ML-RPBE predicts that a (010)-oriented TiVGa21B10 surface (Cmcm) has an energy of nitrogen adsorption with the revised Perdew–Burke–Ernzerhof (RPBE) functional of 0.40 eV.
ML-r²SCAN gives a (110)-oriented Er3Hf9Sc2Ta6C20 surface (Cmc2_1) an adsorption energy of CO calculated with the r²SCAN functional of -2.18 eV.
an ML model of the study of adsorption in HSE06+D4 (starting from r2SCAN's structures) gives a (110)-oriented La2CdBi4 surface (P-4m2) a ΔE_ads(CO) at the HSE06-D4 level of -0.68 eV.
ML-RPBE predicts that a (01-12)-oriented KBa2Co2AsO8 surface (R-3) has an energy of chlorine adsorption with the revised Perdew–Burke–Ernzerhof (RPBE) functional of -0.20 eV.
an ML model of the study of adsorption in HSE06+D4 (starting from r2SCAN's structures) gives a (10-10)-oriented La2PdSb2 surface (P6_3mc) an E_ads(O) from HSE06+D4 of -1.67 eV.
ML-RPBE gives a (201)-oriented Ti4Pd3O14 surface (Cmmm) an energy of adsorption of OH (GGA-RPBE) of 1.00 eV.
ML-RPBE gives a (20-21)-oriented LaPd2 surface (P-62m) an energy of adsorption of CH3 (GGA-RPBE) of 0.73 eV.
ML-RPBE predicts that the (0001) surface of Co2GaGe2 (P-3m1) has an energy of carbon adsorption with the revised Perdew–Burke–Ernzerhof (RPBE) functional of 3.18 eV.
ML-RPBE predicts that a (111)-oriented La4PdTe3 surface (P2/c) has an energy of adsorption of CO (GGA-RPBE) of -1.39 eV.
ML-RPBE predicts that a (112)-oriented Sc2AuSe surface (Cmcm) has an energy of hydrogen adsorption with the revised Perdew–Burke–Ernzerhof (RPBE) functional of -0.32 eV.
ML-RPBE gives a (100) slab of linnaeite (Co3S4) an energy of adsorption of OH (GGA-RPBE) of 0.94 eV.
ML-RPBE predicts that a (201)-oriented ZrFeZn11 surface (C2/m) has an energy of hydrogen adsorption with the revised Perdew–Burke–Ernzerhof (RPBE) functional of -0.27 eV.
an ML model of the study of adsorption in HSE06+D4 (starting from r2SCAN+rVV10's structures) gives a (110)-oriented Si4GeAs2Se9 surface (F-43m) an E_ads(O) from HSE06+D4 of 0.15 eV.
ML-RPBE predicts that a (100)-oriented BaMnNi4 surface (F-43m) has an energy of oxygen adsorption with the revised Perdew–Burke–Ernzerhof (RPBE) functional of -0.71 eV.
ML-RPBE gives a (10-1)-oriented YHf4N6 surface (C2/m) an energy of hydrogen adsorption with the revised Perdew–Burke–Ernzerhof (RPBE) functional of -0.04 eV.
ML-RPBE gives a (111)-oriented Al15Fe4Ge9Pt2 surface (Pm) an energy of oxygen adsorption with the revised Perdew–Burke–Ernzerhof (RPBE) functional of -1.37 eV.
ML-RPBE gives a (110)-oriented Ti2TaIn surface (P4/mmm) an energy of nitrogen adsorption with the revised Perdew–Burke–Ernzerhof (RPBE) functional of -2.64 eV.
an ML model of the study of adsorption in HSE06+D4 (starting from r2SCAN's structures) predicts that the (110) surface of Pa2In2Sn2Bi2O15 (Fd-3m) has an E_ads(H) from HSE06+D4 of -1.59 eV.
ML-RPBE predicts that the (010) surface of Ca2Pd5Bi3 (Cmc21) has an energy of hydrogen adsorption with the revised Perdew–Burke–Ernzerhof (RPBE) functional of -0.13 eV.
ML-r²SCAN predicts that the (001) surface of Hf8Tl4SnAs3 (I4) has a r²SCAN ΔE_ads(C) of 2.21 eV.
an ML model of the study of adsorption in HSE06+D4 (starting from r2SCAN's structures) gives a (100)-oriented Mg3GeN surface (Pm-3m) an E_ads(O) from HSE06+D4 of -1.57 eV.
ML-r²SCAN predicts that a (010)-oriented Tm2Ni2Al surface (Cmmm) has a r²SCAN ΔE_ads(O) of -2.64 eV.
ML-RPBE gives a (201)-oriented Hf6AuAl surface (C2/m) an energy of nitrogen adsorption with the revised Perdew–Burke–Ernzerhof (RPBE) functional of -2.83 eV.
an ML model of the study of adsorption in HSE06+D4 (starting from r2SCAN's structures) gives a (0001)-oriented ZrNb3C2 surface (P-3m1) an E_ads(H) from HSE06+D4 of -1.57 eV.